ML-r2SCAN+rVV10 with HSE06 band edges gives 1L-MoSSe (S side down) contacted by PdBi2 (remark: this method failed a lab check) an n-type Schottky barrier height of 0.19 eV.
ML-r2SCAN with HSE06's shift predicts that glassy As–Te–Se (61 at.% As, 24 at.% Te and 15 at.% Se) (remark: a learned potential made the glass; this method failed a lab check) has a predicted optical band gap (Tauc) of 0.84 eV.
ML-r2SCAN+rVV10 predicts that glassy Al0.52Ta0.48Ox (remark: a learned potential made the glass) has a density of 5.89 g/cc.
ML-r2SCAN+rVV10 predicts that glassy Ge–As–Se (17 at.% Ge, 53 at.% As and 30 at.% Se) (remark: a learned potential made the glass) has an elastic modulus of 24.6 GPa.
ML-HSE06 + spin-orbit coupling gives Ge0.90625Sn0.09375/In0.125Al0.5Ga0.375As on GaAs(110) (remark: this method failed a lab check) a barrier height for holes going from Ge0.90625Sn0.09375 to In0.125Al0.5Ga0.375As of 1.02 eV.
ML-r2SCAN+rVV10 with HSE06 band edges predicts that R-3m CdCl2(0001) on I4/mmm La2O2Te(103) has a barrier height for holes going from CdCl2 to La2O2Te of -4.51 eV.
ML-r2SCAN+rVV10 gives BiSbTe [P3m1] a bulk modulus B of 34.2 GPa.
an ML model of a dielectric-dependent hybrid + spin-orbit coupling predicts that SrSnO3/Ba0.5Ca0.5Sn0.75Ti0.25O3 on SrSn0.5Ti0.5O3(001) (remark: this method failed a lab check) has a barrier height for electrons going from SrSnO3 to Ba0.5Ca0.5Sn0.75Ti0.25O3 of 0.72 eV.
ML-r2SCAN+rVV10 with HSE06 band edges gives tetragonal Zr5Te4 (100) on top of cubic ZnAl2O4 (100) (remark: this method failed a lab check) an n-type Schottky barrier height of 1.59 eV.
ML-HSE06 hybrid DFT gives amorphous Ge17Se55S28 (remark: a learned potential made the glass) a predicted band gap Eg excluding band-tail states of 2.59 eV.
ML-r2SCAN meta-GGA gives BaAg2O4 [I41/a] a predicted band gap of 1.26 eV.
ML-r2SCAN meta-GGA predicts that Pb2UNpO8 [P2/m] has a valence-band hole effective mass of 1.67 mₑ.
ML-HSE06 hybrid DFT predicts that Cs2SrCaAs3N3O12 [P-1] has a clamped-ion dielectric permittivity ε(∞) of 2.53.
ML-r2SCAN+rVV10 predicts that glassy Sr0.4Na0.31Al0.29Ox (remark: a learned potential made the glass) has a formation energy E_f of -2.85 eV per atom.
ML-r2SCAN+rVV10 predicts that two-layer TaRuSe4 (remark: this method failed a lab check) has a work of separation of 0.360 J/m^2.
ML-HSE06 hybrid DFT gives Pt2Cd [I41/amd] a predicted band gap of 0.00 eV.
ML-r2SCAN meta-GGA predicts that Fe3Zn2In [P4/mmm] has a shear elastic modulus of 51 GPa.
ML-r2SCAN meta-GGA predicts that the dilute limit of Sc doping in Au has a solution energy relative to the elemental solute of -2.52 eV.
ML-r2SCAN with HSE06 band edges gives N vacancy in Mg3BiN [C2221] (in the growth that favours it most) (remark: further charges may be stable) a defect formation enthalpy with the Fermi energy at midgap of 0.70 eV.
ML-r2SCAN meta-GGA gives LiPrTe2 [Fd-3m] an ion-clamped dielectric constant (r²SCAN) of 7.78.
ML-r2SCAN with HSE06 band edges predicts that indium replacing phosphorus (In_P) in ScPO4 [Cmcm] (in the growth that favours it most) (remark: further charges may be stable) has a defect formation enthalpy with the Fermi energy at midgap of 3.09 eV.
ML-r2SCAN meta-GGA predicts that the CoCu3Si4(103) surface [P21/m] has a surface energy of 1.36 J/m^2.
ML-r2SCAN meta-GGA predicts that Ba2As2O7 [C2/m] has an effective mass of electrons of 0.51 mₑ.
ML-r2SCAN+rVV10 with HSE06 band edges predicts that fluorine replacing sulfur (F_S) in SrAu2S2 [I41/amd] (remark: further charges may be stable) has a donor level (0/+1) above Ev of 1.02 eV.